We used a machine-learned model to estimate what the named method would give for every value below; these are not calculations or measurements. Some random noise has been added.

If ML-r2SCAN+rVV10 is used for a layer of Ru(0001) on a substrate of Zr-terminated CaZrO3(010) with 13.5 O atoms per square nanometre sandwiched between them (remark: this method failed a lab check: a work of adhesion's change between two substrates), the resulting relaxed adhesion energy (work per area to split the interface, minimized over which surface keeps the impurity) is 0.7 J/m^2.
For reference, the ML-HSE06 E_b for neutral defects (positive = bound) for the gallium-aluminum pair (Ga_Ge–Al_Ge) in germanium (Ge) is 0.3 eV.
ML-r2SCAN puts the segregation energy per dopant atom for interstitial Ti at the plane of contact between Y and Si(111) (remark: an idealized interface) at -0.8 eV.
Using ML-r2SCAN, we find that the segregation energy (negative when the best interface site is more stable than a site inside the semiconductor) for an extra Pt atom between lattice sites at the junction of Pt and Si(001) (remark: an idealized interface) is -2.0 eV.
If ML-HSE06 is used for the Au<sub>i</sub>–Cu<sub>i</sub> complex in sinoite (Si<sub>2</sub>N<sub>2</sub>O), the resulting pairing energy (positive means attraction) for neutral pair from neutral constituents is about 3.4 eV.
For the relaxed separation energy per unit area for the interface between Ta(110) and BeO(11-20) containing H at a coverage of 0.44 ML (remark: this method failed a lab check: a work of adhesion's change between two substrates), the ML-r2SCAN+rVV10 value is 0.90 J/m^2.
Based on ML-HSE06, the binding energy of the complex (positive means attraction) for neutral pair from neutral constituents for a vacancy of Hf next to B on Hf's site in monoclinic HfO2 (P21/c) is estimated at -0.18 eV.
ML-r2SCAN segregation energy (negative when the best interface site is more stable than a site inside the semiconductor) for the Na_i defect at the buried interface of Rh2Ge (Co2Si type)-covered Si(001) (remark: an idealized interface): -2.3 eV.
